Estimates for ideal, clean interfaces

According to ML-estimated r2SCAN+rVV10, Pm-3m SrMg (110) on a Fm-3m AcH2 (110) substrate has a separation work of 1.2 J m⁻².

According to ML-estimated r2SCAN+rVV10, C2/m TaAs2 (20-1) on a P-3m1 CaCd2Sb2 (10-11) substrate (remark: this method failed a lab check: work of separation) has a separation work of 0.8 J m⁻².

According to ML-estimated r2SCAN+rVV10, Pm-3m Ni3Si(111) on Im-3m Ta(100) has a separation work of 4.6 J m⁻².

According to ML-estimated r2SCAN+rVV10, I4/mcm Mo2B(001) on P21/c Ca3WO6(010) (remark: this method failed a lab check: work of separation) has a separation work of 2.1 J m⁻².

According to ML-estimated r2SCAN+rVV10, the interface between Mg (0001) and Ti-terminated Ti2SC (0001) (remark: this method has passed no lab check, and failed one on pairs that react) has an ideal work of separation (W_sep) of 2.6 J m⁻².

At the ML-estimated r2SCAN+rVV10 level, Fd-3m HfW2(100) on Pnma IrSi(011) shows a separation work of 4.8 J m⁻².

At the ML-estimated r2SCAN+rVV10 level, the interface between Ni (111) and LiCl (110) (remark: this method failed a lab check: a work of adhesion's change between two substrates) shows an ideal work of separation (W_sep) of 0.7 J m⁻².

According to ML-estimated r2SCAN+rVV10, P63/mmc V2AlC (0001) on an Im-3m Na (110) substrate has a separation work of 1.6 J m⁻².

At the ML-estimated r2SCAN+rVV10 level, P-62m CaP(10-10) on Pnma LaFeO3(100) shows a separation work of 1.5 J m⁻².

According to ML-estimated r2SCAN+rVV10, Im-3m Ta (111) on a Fm-3m LaMg3 (111) substrate has a separation work of 2.9 J m⁻².

According to ML-estimated r2SCAN+rVV10, Sc(0001) on IrO2(101) (rutile structure) (remark: this method has passed no lab check, and failed one on pairs that react) has an ideal work of separation (W_sep) of 6.7 J m⁻².

According to ML-estimated r2SCAN+rVV10, P-3m1 Ni2In3 (0001) on a Fm-3m Mg2Ge (111) substrate (remark: this method failed a lab check: work of separation) has a separation work of 1.9 J m⁻².

At the ML-estimated r2SCAN+rVV10 level, Pm-3m PdCu3 (110) on a F-43m ZnTe (110) substrate (remark: this method failed a lab check: work of separation) shows a separation work of 1.6 J m⁻².

At the ML-estimated r2SCAN+rVV10 level, Fm-3m Al (111) on an I4mm Pb2ZrTiO6 (110) [perovskite (100)] substrate (remark: this method failed a lab check: work of separation) shows a separation work of 1.2 J m⁻².

According to ML-estimated r2SCAN+rVV10, Cmcm BaZnOS (010) on a Pnma Li3PO4 (101) substrate has a separation work of 0.5 J m⁻².

At the ML-estimated r2SCAN+rVV10 level, Fm-3m RbI (100) on a Fm-3m AgBr (100) substrate shows a separation work of 0.3 J m⁻².

According to ML-estimated r2SCAN+rVV10, Sr(001) on SnO2(101) (rutile structure) (remark: this method failed a lab check: a work of adhesion's change between two substrates) has an ideal work of separation (W_sep) of 3 J m⁻².

According to ML-estimated r2SCAN+rVV10, Ir(111) on NaTaO3(120) (orthorhombic perovskite structure) (remark: this method failed a lab check: a work of adhesion's change between two substrates) has an ideal work of separation (W_sep) of 1 J m⁻².

At the ML-estimated r2SCAN+rVV10 level, Fd-3m ZrW2 (100) on an Ibam Ti6Ge5 (010) substrate shows a separation work of 4 J m⁻².

According to ML-estimated r2SCAN+rVV10, Cmcm TaB(010) on I4/mmm Na2HgO2(110) (remark: this method failed a lab check: work of separation) has a separation work of 4 J m⁻².

At the ML-estimated r2SCAN+rVV10 level, P63/mcm Zr5Si3 (10-11) on a Pm-3m MgAu (110) substrate shows a separation work of 2.3 J m⁻².

At the ML-estimated r2SCAN+rVV10 level, CuPd(110) on NbSi2(11−21) (C40 structure) (remark: this method has passed no lab check, and failed one on pairs that react) shows an ideal work of separation (W_sep) of 3.7 J m⁻².

At the ML-estimated r2SCAN+rVV10 level, P63/mcm Hf5Al3N (10-10) on a Fm-3m BaO (100) substrate (remark: this method failed a lab check: work of separation) shows a separation work of 1.3 J m⁻².

According to ML-estimated r2SCAN+rVV10, P-31m PbSb2O6 (11-20) on a Pnma SrCaSn (100) substrate has a separation work of 2.3 J m⁻².

At the ML-estimated r2SCAN+rVV10 level, R3m NiS(11-20) on P63/mmc Ta2GaC(0001) shows a separation work of 4 J m⁻².

At the ML-estimated r2SCAN+rVV10 level, P63/mmc Re (10-11) on a Fm-3m Al (110) substrate shows a separation work of 4.2 J m⁻².

According to ML-estimated r2SCAN+rVV10, Fm-3m TiC(100) on Pm-3m SmRh(110) has a separation work of 2.5 J m⁻².

At the ML-estimated r2SCAN+rVV10 level, I4/mmm Ca4As2O (101) on a Fm-3m CaF2 (111) substrate shows a separation work of 0.7 J m⁻².

According to ML-estimated r2SCAN+rVV10, Pnma PdSi (111) on a F-43m GaN (110) substrate (remark: this method failed a lab check: work of separation) has a separation work of 2.4 J m⁻².

At the ML-estimated r2SCAN+rVV10 level, P-3m1 CaZn2P2 (10-11) on a P-3m1 MgAl2C2 (10-11) substrate shows a separation work of 1.1 J m⁻².

According to ML-estimated r2SCAN+rVV10, Fm-3m Al (111) on a R3m KNO3 (11-20) substrate (remark: this method failed a lab check: work of separation) has a separation work of 0.7 J m⁻².

According to ML-estimated r2SCAN+rVV10, the interface between Ce (111) and B-terminated AlB2 (0001) (remark: this method has passed no lab check, and failed one on pairs that react) has an ideal work of separation (W_sep) of 4 J m⁻².